{"formula": "1L ZrNCl/PdTe2", "xc": "ML-r²SCAN+rVV10", "work of separation without relaxation [J/m²]": 0.20}
{"formula": "Ca4Y6IrPd39Al10", "sg": "Pmm2", "xc": "ML-r²SCAN", "modulus of rigidity (G) [GPa]": 51}
{"formula": "Ti10V14Ga3Si6C15", "sg": "P6_3/mmc", "xc": "ML-r²SCAN", "K0 [GPa]": 213}
{"formula": "monoclinic KFe(SO4)F", "xc": "ML-HSE06", "ion-clamped dielectric constant": 2.43}
{"formula": "TiP contact to β-Ga2O3(001)", "xc": "ML-r²SCAN", "interfacial energy [J/m²]": -0.38}
{"formula": "ScTiNbGaAsO9", "sg": "C2/c", "xc": "ML-r²SCAN", "E_f [eV/atom]": -2.69}
{"formula": "Hg2Cd2MgS5", "sg": "I-4m2", "xc": "ML-r²SCAN+rVV10", "remark": "without LO-TO splitting", "maximum zone-center phonon frequency (no LO-TO splitting) [cm^-1]": 358}
{"formula": "amorphous B65Si24Ta11 oxide", "xc": "ML-r²SCAN+rVV10", "remark": "a learned potential made the glass", "mass density ρm [g cm⁻³]": 2.73}
{"formula": "Fe3TlC(100) surface", "sg": "Pm-3m", "xc": "ML-r²SCAN", "*H2O adsorption energy ΔE from r2SCAN [eV]": -0.49}
{"formula": "cubic C(111) grown on hexagonal Ru(0001)", "xc": "ML-r²SCAN+rVV10", "remark": "this method failed a lab check", "W_sep [J/m²]": 6.09}
{"formula": "Ac6WO12", "sg": "R-3", "xc": "ML-r²SCAN", "modulus of rigidity (G) [GPa]": 49}
{"formula": "BeHCl", "sg": "Cmc2_1", "xc": "ML-r²SCAN", "hole mass [m₀]": 2.02}
{"formula": "1L PbI2/graphite", "xc": "ML-r²SCAN+rVV10", "work of separation without relaxation [J/m²]": 0.21}
{"formula": "LaHoPb2O7", "sg": "P-43n", "xc": "ML-r²SCAN", "hole mass [m₀]": 2.37}
{"formula": "P4/nmm SrHBr(001) on Pm-3m CaSnO3(100), fit 2", "xc": "ML-r²SCAN+rVV10", "remark": "this method failed a lab check", "W_sep [J/m²]": 0.40}
{"formula": "Sr2La2ZnGaN", "sg": "P-31m", "xc": "ML-r²SCAN", "plasma energy [eV]": 2.19}